Approximate values: calculated results with some random noise added.

Turning to S-doped Co at 700 K, the approximate DFT-r2SCAN GB segregation energy at the energetically preferred site amounts to about -1.96 eV.
For In-doped Ti at 750 K, the GB segregation energy at the energetically preferred site expected from approximate DFT-r2SCAN is about -0.6 eV.
Method: approximate DFT-r2SCAN; property: GB segregation energy at the energetically preferred site; structure: Ca in Ag at 400 K; value: -1.02 eV.
Approximate DFT-r2SCAN | Fe-doped Cu at 450 K | GB segregation energy at the energetically preferred site | -0.27 eV
Checked the approximate DFT-r2SCAN GB segregation energy at the energetically preferred site for Zr in Pd at 850 K and got -0.05 eV.
System: Br-doped Pt at 500 K; functional: approximate DFT-r2SCAN; GB segregation energy at the energetically preferred site: -1.25 eV.
We report the approximate DFT-r2SCAN GB segregation energy at the energetically preferred site for Ga-doped Au at 650 K as -0.40 eV.
In the case of the Sr impurity in HCP Co at T = 800 K, the GB segregation energy at the energetically preferred site from approximate DFT-r2SCAN is -1.52 eV.
Applied to the vanadium impurity in HCP Co at T = 850 K, approximate DFT-r2SCAN gives the GB segregation energy at the energetically preferred site as -0.17 eV.
As for Nb-doped Pt at 400 K, the GB segregation energy at the energetically preferred site with approximate DFT-r2SCAN comes out at about -0.4 eV.
Based on approximate DFT-r2SCAN, the GB segregation energy at the energetically preferred site for Ni-doped Mo at 550 K is estimated at about -1.67 eV.
When the I impurity in HCP Co at T = 700 K is treated with approximate DFT-r2SCAN, the GB segregation energy at the energetically preferred site is about -0.51 eV.
Approximate DFT-r2SCAN | Ir-doped Ni at 900 K | GB segregation energy at the energetically preferred site | -0.5 eV
